ML estimates for materials that may not exist:

Calculations on PmY5N6 (I-4, tetragonal) with ML-DFT (r2SCAN) yield a hole mass of 0.58 m_e. Calculations on Zn4TiRuO8 (Cmmm, orthorhombic) with ML-DFT (r2SCAN) yield a hole mass of 3.09 m_e. With ML-r2SCAN+U, we obtain for Li4MnCuO6 (C2, monoclinic) a hole mass of 4.2 m_e. With ML-DFT (r2SCAN), we obtain for KFeTe2 (P2_12_12, orthorhombic) a hole mass of 0.86 m_e. Calculations on Zn2AlSb(OH)12 (P-3) with ML-r2SCAN+rVV10 yield a hole mass of 5.1 m_e. Calculations on Ru2AsP3 (Pm) with ML-DFT (r2SCAN) yield a hole mass of 0.52 m_e. With ML-r2SCAN+rVV10, we obtain for C4H4CoN2O10As4 (P2_1/m, monoclinic) a hole mass of 15.0 m_e. With ML-r2SCAN+rVV10, we obtain for CsNbS3 (Cmc21) a hole mass of 1.20 m_e. Calculations on Bi2SiSe4 (C2/m, monoclinic) with ML-r2SCAN+rVV10 yield a hole mass of 0.35 m_e. With ML-r2SCAN+rVV10, we obtain for dioxovanadium(V) chloride (P-3, trigonal) a hole mass of 3.14 m_e. Calculations on Al3InNi2Te8 (P3, trigonal) with ML-r2SCAN+rVV10 yield a hole mass of 1.19 m_e. With ML-DFT (r2SCAN), we obtain for CaHf3Cd2SnS2O9 (Pmmn, orthorhombic) a hole mass of 1.28 m_e. With ML-r2SCAN+rVV10, we obtain for C8H10N4S2 (P2_1/c, monoclinic) a hole mass of 5.3 m_e. Calculations on Ba24FeZr5O36 (P1, triclinic) with ML-DFT (r2SCAN) yield a hole mass of 15.5 m_e. With ML-r2SCAN+rVV10, we obtain for AuF4 (P2_1/c, monoclinic) a hole mass of 6.7 m_e. Calculations on C16H12FNO3 (P-1, triclinic) with ML-r2SCAN+rVV10 yield a hole mass of 10.0 m_e.